glassy ZnHfOxNy (Zn:Hf = 54:46, O:N = 86:14)
functional: ML-r2SCAN+rVV10
remark: a learned potential made the glass
mass density (ρ): 7.85 g/cm^3

Ti₂Pd on germanium (111)
functional: ML-r²SCAN
specific interface energy γi: 0.07 J/m2

Y₃Si₅ on 4H-SiC (000-1)
functional: ML-r²SCAN
specific interface energy γi: 1.61 J/m2

F1 La3 Mo4 O16 (P-1), Zr substitutional on La
functional: ML-r2SCAN with HSE06 band edges
remark: further charges may be stable
ε(+1/0) − Ev: 4.00 eV

Ca1 O4 Si1 Zn1 (P6₃)
functional: ML-r²SCAN
ion-clamped dielectric constant: 2.94

FrAg2CuS2 (C2/m)
functional: ML-r2SCAN+rVV10
predicted VBM–CBM gap: 1.95 eV

Re(0001) on YPO4(100) (zircon structure)
functional: ML-r2SCAN+rVV10 with HSE06 band edges
n-type barrier height: 3.59 eV

In0.25Ga0.75As/Al0.25Ga0.75As0.625Sb0.375 on InP(110)
functional: ML-HSE06 with spin–orbit coupling
remark: this method failed a lab check
conduction band offset (Al₀.₂₅Ga₀.₇₅As₀.₆₂₅Sb₀.₃₇₅ relative to In₀.₂₅Ga₀.₇₅As): 0.58 eV

lead (001) deposited on potassium tantalate (110) (cubic perovskite type)
functional: ML-r2SCAN+rVV10
remark: this method failed a lab check
ideal work of separation (W_sep): 0.37 J/m2

glassy Si₀.₃₉In₀.₃₈P₀.₁₅B₀.₀₈O₁.₈₄₅
functional: ML-r²SCAN
remark: a learned potential made the glass
dielectric constant κ (static): 7.6

Ba3 N3 Rh1 (P6₃/m)
functional: ML-r²SCAN
modulus of rigidity: 23.0 GPa

(011)-oriented Fe1 Nb2 O7 surface (P1)
functional: ML-r2SCAN+U
surface energy: 0.70 J/m2

Al1 F6 Na1 Rb2 (Fm-3m)
functional: ML-r²SCAN
electron effective mass: 0.50 m_e

glassy Ta₀.₅₁La₀.₄₉O₂.₀₁
functional: ML-r2SCAN+rVV10
remark: a learned potential made the glass
elastic modulus: 85 GPa

glassy Ga₀.₆₃B₀.₃₇O₁.₅
functional: ML-r2SCAN+rVV10
remark: a learned potential made the glass
mass density (ρ): 4.09 g/cm^3

monolayer gallium selenide/ruthenium (11-20) interface
functional: ML-r2SCAN+rVV10
unrelaxed W_sep: 1.56 J/m2